compound, symmetry, case, functional, remark, result
LaFeO₃(100) (Pnma) deposited on Ba₃Nb₂O₈(0001) (R3̄m), -, -, ML-r²SCAN+rVV10, this method failed a lab check, work of interfacial separation 0.82 J/m²
Fe₂S(111), "Cmcm, orthorhombic", -, ML-r2SCAN, -, E_ads(S) from r2SCAN -1.25 eV
Pnma ScAlO3(100) on Pnma LaYO3(100), -, -, ML-r²SCAN+rVV10 with HSE06 band edges, -, hole barrier from ScAlO₃ into LaYO₃ -0.37 eV
Os in Au at 900 K, -, -, ML-r2SCAN, -, Gibbs free energy of grain boundary segregation -0.10 eV
AgGaTeSe, Cc, Se vacancy, ML-r²SCAN+rVV10 with HSE06 band edges, further charges may be stable, acceptor ionization energy (-/0) 0.83 eV
Rh dissolved in Co (hcp) at 700 K, -, -, ML-r2SCAN, -, Gibbs free energy of grain boundary segregation -0.18 eV
FeCuSn, P4/nmm, -, ML-r2SCAN, -, shear modulus of elasticity 39.7 GPa
Ti₀.₈Si₀.₂O₂ on a 1L-MoTe₂ substrate, -, -, ML-r²SCAN with hybrid band edges, a learned potential made the glass; this method failed a lab check, "conduction band offset (CBO, Ti₀.₈Si₀.₂O₂ minus MoTe₂) 0.08 eV"
MgRuSn, "P4/nmm, tetragonal", -, ML-r2SCAN, -, heat of formation -0.18 eV atom⁻¹
amorphous Ga31In28Si22Sn19 oxide, -, -, ML-r2SCAN, a learned potential made the glass, DC dielectric constant 11.3
SrNd₂Ga₂O₇, "P4₂/mnm, tetragonal", -, ML-r2SCAN, -, compression modulus 162 GPa
HfN(100) (Fm3̄m) deposited on CuInTe₂(001) (I4̄2d), -, -, ML-r²SCAN+rVV10, this method failed a lab check, work of interfacial separation 1.56 J/m²
Pd₂Ge(112̄0), "P6̄2m, hexagonal", -, ML-PBEsol, -, E_surf 1.49 J/m²
ZrNbAlSiOs₂(112), "Pnma, orthorhombic", -, ML-RPBE, -, O adsorption energy (RPBE) -1.64 eV
Y₃AgPtSe₇, "P6₃, hexagonal", -, ML-r²SCAN+rVV10, -, "isotope-pure κph at T = 300 K, averaged over directions (BTE, r2SCAN) 0.85 W m⁻¹ K⁻¹"
Mg₂Sn₃As₁₂P₆Se(101), "I4̄2m, tetragonal", from the bulk band edges, ML-HSE06, -, E_vac − E_VBM 5.17 eV
Ti₂AlN/O-terminated diamond(111) interface, -, -, ML-r2SCAN, -, specific interfacial energy -7.10 J/m²
Tl(0001)/1L-Bi₂Se₃ junction, -, -, ML-r²SCAN+rVV10, -, work of separation without relaxation 0.52 J/m²
HfMg₆Sn₃Te₃O₂₃, "Cm, monoclinic", -, ML-r2SCAN, -, compression modulus 154 GPa
Cu₃Ga₂GeSi₃, "Pcca, orthorhombic", -, ML-r2SCAN, -, compression modulus 103 GPa
CaZr₂Cu₄O₉, "P1, triclinic", -, "ML-HSE06 with spin-orbit coupling where it matters, over all directions", -, average electron effective mass 3.3 mₑ
Ni₁₆Pd₁₅GeO₄₈, "R3, rhombohedral", -, ML-r²SCAN+U, -, shear modulus of elasticity 84 GPa
KPH2S2, C2/c, -, ML-r²SCAN+rVV10, -, estimated band gap Eg 3.36 eV
CaMg₂As₂(0001) (P3̄m1) covered by NbRu(101) (P4/mmm), -, -, ML-r²SCAN+rVV10 with HSE06 band edges, this method failed a lab check, Schottky barrier to the conduction band 0.59 eV
amorphous hafnium silicon aluminum lanthanum oxynitride (Hf₀.₃₈Si₀.₃₂Al₀.₂La₀.₁O₀.₈₁₂N₀.₆₉₂), -, -, ML-r2SCAN, a learned potential made the glass, DC dielectric constant 15.5
Y₂Ti₄VCl₂O₁₂, "P1̄, triclinic", -, ML-r²SCAN+rVV10, -, estimated band gap Eg 0.71 eV
BiCuS2, P21, -, ML-r²SCAN+rVV10, -, total (electronic + ionic) dielectric constant 27.9
Pb(110)/1L-arsenene junction, -, -, ML-r²SCAN+rVV10, -, work of separation without relaxation 0.42 J/m²
BiMg2O2(VO4), Cmcm, "neutral O vacancy, O-rich", ML-r2SCAN, -, defect formation energy 4.58 eV
NaTbS2, R-3m, -, ML-r2SCAN, -, direction-averaged coefficient of linear thermal expansion (CLTE) at 300 K 17.2 ppm/°C
amorphous Te₀.₅₁As₀.₂₇Ge₀.₂₂, -, -, an ML model of a learned potential, -, density 5.14 g/cm³
ScIn₄N₅, "Cmc2₁, orthorhombic", -, ML-r2SCAN, -, estimated band gap Eg 0.91 eV